ML-r2SCAN gives orthorhombic Ca2SiZn [Amm2, No. 38] a width of hyperbolic range of 0.10 eV.

ML-r2SCAN predicts that monoclinic AgCu2SeTi [P21/m, No. 11] has a width of hyperbolic range of 0.00 eV.

ML-r2SCAN+rVV10 gives tetragonal Sb3Se [I4/mmm, No. 139] a width of hyperbolic range of 0.00 eV.

ML-r2SCAN+rVV10 predicts that ZnCuN [Cm] has a width of hyperbolic range of 0.10 eV.

ML-r2SCAN gives tetragonal Pt9Sc2Si [P4/mmm, No. 123] a width of hyperbolic range of 0.00 eV.

ML-r2SCAN gives Cu6CdSn2 [Cmmm] a width of hyperbolic range of 0.00 eV.

ML-r2SCAN+rVV10 predicts that orthorhombic OSiTi3 [Cmcm, No. 63] has a width of hyperbolic range of 0.00 eV.

ML-r2SCAN predicts that tetragonal Ag15In [P4/mmm, No. 123] has a width of hyperbolic range of 0.00 eV.

ML-r2SCAN predicts that monoclinic Ga3Mn2Rh4 [C2/m, No. 12] has a width of hyperbolic range of 0.00 eV.

ML-r2SCAN gives Y3Mg3Pd2Ga [P-62m] a width of hyperbolic range of 0.00 eV.

ML-r2SCAN+rVV10 gives orthorhombic Al5Sn3 [Cmcm, No. 63] a width of hyperbolic range of 0.00 eV.

ML-r2SCAN predicts that monoclinic PrRuSi2 [P21/m, No. 11] has a width of hyperbolic range of 0.00 eV.

ML-r2SCAN+rVV10 predicts that orthorhombic Au2Nd3Sb [Immm, No. 71] has a width of hyperbolic range of 0.00 eV.

ML-r2SCAN predicts that tetragonal CuGa2LaNi [I-4m2, No. 119] has a width of hyperbolic range of 0.00 eV.

ML-r2SCAN gives tetragonal Ru4Sc3Si [P4/mmm, No. 123] a width of hyperbolic range of 0.00 eV.

ML-r2SCAN predicts that La2NiGe10RuAu2 [P-3m1] has a width of hyperbolic range of 0.00 eV.

ML-r2SCAN+rVV10 gives monoclinic CoHfSe4 [P2/m, No. 10] a width of hyperbolic range of 0.28 eV.

ML-r2SCAN predicts that rhombohedral AgFe4S8 [R-3m, No. 166] has a width of hyperbolic range of 0.00 eV.

ML-r2SCAN+rVV10 predicts that Au3P2 [C2/c] has a width of hyperbolic range of 0.00 eV.

ML-r2SCAN+rVV10 gives monoclinic Co3NiSe8 [C2/m, No. 12] a width of hyperbolic range of 0.00 eV.

ML-r2SCAN predicts that ScTi4Al3Bi [P4/nmm] has a width of hyperbolic range of 0.00 eV.

ML-r2SCAN+rVV10 predicts that monoclinic In6SbSi2 [C2/m, No. 12] has a width of hyperbolic range of 0.00 eV.

ML-r2SCAN predicts that Y6AlS4 [Cmcm] has a width of hyperbolic range of 0.00 eV.

ML-r2SCAN gives orthorhombic AuRh5Sc2 [Pbam, No. 55] a width of hyperbolic range of 0.00 eV.